Estimated by a model fitted to DFT

ML-predicted r2SCAN+rVV10 predicts that cerium(001) on top of boron oxide (01−11) (remark: this method failed a lab check: a work of adhesion's change between two substrates) has a reversible work per unit area to separate the interface into two free surfaces of 0.89 J m-2.